Q: What does ML-r²SCAN give for KW6Te8 [R-3]?
A: The plasma frequency ωp is 1.20 eV.

Q: What does ML-r²SCAN give for Co₂FeAlNb₆Pu [P2/c]?
A: The plasma frequency ωp is 2.03 eV.

Q: What does ML-r²SCAN+rVV10 give for Th₃CaRb₃S₈ [R3̄m]?
A: The plasma frequency ωp is 1.69 eV.

Task: estimate the ML-r²SCAN result for Pt₆NiCoMn₈ [Cmcm].
Answer: plasma frequency ωp 3.20 eV

Task: estimate the ML-r²SCAN result for InNi₂Ce₂ [P4/mbm].
Answer: plasma frequency ωp 2.41 eV

Task: estimate the ML-r²SCAN result for In₂Y₂Ba [P4/nmm].
Answer: plasma frequency ωp 2.06 eV

Q: What does ML-r²SCAN give for RuCuO₃ [Imm2]?
A: The unscreened plasma frequency ωp from the r²SCAN functional is 2.14 eV.

Task: estimate the ML-r²SCAN result for GaLaO₂ [P4/nmm].
Answer: plasma frequency ωp 2.61 eV

Task: estimate the ML-r²SCAN result for Pt₂Ir₂Zr₃Mg₂Hf₃ [Amm2].
Answer: plasma frequency ωp 2.84 eV

Task: estimate the ML-r²SCAN result for Au2TiIn [Fm-3m].
Answer: plasma frequency ωp 4.51 eV

Q: What does ML-r²SCAN give for SnAg₄Pd₃Sr₂ [P4̄m2]?
A: The plasma frequency ωp is 4.06 eV.

Task: estimate the ML-r²SCAN result for Y4NiCu3 [Pmm2].
Answer: plasma frequency ωp 3.59 eV

Task: estimate the ML-r²SCAN result for AlGa₃Ca₃ [Imm2].
Answer: plasma frequency ωp 3.47 eV

Task: estimate the ML-r²SCAN result for Zr₄PN [I4̄m2].
Answer: unscreened plasma frequency ωp from the r²SCAN functional 2.85 eV

Q: What does ML-r²SCAN, from the Fermi surface give for Ag₆In₂Zn₃Ge₄ [C2/m]?
A: The direction-averaged plasma frequency is 5.18 eV.

Q: What does ML-r²SCAN give for Hf8Zn4Ir3Rh9 [P4/mmm]?
A: The plasma frequency ωp is 3.12 eV.